Machine-learning estimates (not simulated directly).

Compound; Method; Remark; Energy of formation per atom [eV/atom]
a-SiAlOxNy (Si:Al = 78:22, O:N = 62:38); ML-r2SCAN; a learned potential made the glass; -2.15
amorphous Ge16Ga14Se60S10; ML-r²SCAN+D3; a learned potential made the glass; -0.28
amorphous Si89Y7Al4 oxynitride with 16% N; ML-r2SCAN; a learned potential made the glass; -2.61
a-SiTaAlOxNy (Si:Ta:Al = 59:34:7, O:N = 88:12); ML-r2SCAN; a learned potential made the glass; -2.66
amorphous Ge17Si7Ga2Se51S23; ML-r²SCAN+D3; a learned potential made the glass; -0.23
amorphous Si33Se34S33; ML-r²SCAN+D3; a learned potential made the glass; -0.52
a-SiAlOxNy (Si:Al = 52:48, O:N = 64:36); ML-r2SCAN; a learned potential made the glass; -2.26
amorphous Ge20As16Se28Te36; ML-r²SCAN+D3; a learned potential made the glass; 0.00
a-Ga0.18Ge0.2Sb0.17Se0.45; ML-r²SCAN+D3; a learned potential made the glass; -0.25
amorphous Si33Al31Sr27Ti9 oxide; ML-r2SCAN; a learned potential made the glass; -3.16
a-Si0.47Sr0.41Ta0.12O1.65; ML-r2SCAN; a learned potential made the glass; -3.12
a-Ge0.66Sb0.17Te0.17; ML-r²SCAN+D3; a learned potential made the glass; 0.02
amorphous Si56La28Y16 oxide; ML-r2SCAN; a learned potential made the glass; -3.31
a-Ga0.15Ge0.42Te0.43; ML-r²SCAN+D3; a learned potential made the glass; -0.03
a-Si0.44Ta0.3Mg0.19Al0.07O1.925; ML-r2SCAN; a learned potential made the glass; -2.94
a-Mg0.63Si0.19Al0.13Ta0.05O1.33; ML-r2SCAN; a learned potential made the glass; -2.93